Estimated by a model fitted to DFT

zinc-blende GaP, complex formed by interstitial N and a Na-for-Ga substitution
functional: ML-HSE
pairing energy (positive if bound) for Na_{Ga}′ + Nᵢ× ⇌ (Na_{Ga}–Nᵢ)′: 1.29 eV

beta-Si₃N₄, complex formed by a Fe-for-Si substitution and a C-for-N substitution
functional: ML-estimated HSE
pairing energy (positive if bound) for C_{N}• + Fe_{Si}× ⇌ (C_{N}–Fe_{Si})•: 0.85 eV

cubic In₂O₃, complex formed by interstitial F and a S-for-O substitution
functional: ML-estimated HSE
pairing energy (positive if bound) for EF at midgap: 1.32 eV

cubic diamond (C), complex formed by interstitial Mn and vanadium at a substitutional site
functional: ML-estimated HSE
pairing energy (positive if bound) for EF at the VBM: -0.31 eV